HfTi2O6 in I41/amd, (100) surface; ML-DFT (r2SCAN); surface energy γ 0.86 J/m²